Estimated by a model fitted to DFT

Q: What does ML-r2SCAN+rVV10 give for Pnma BaI2(001) on Fdd2 PtF4(010)?
A: The ideal work of separation is 1.05 J/m2.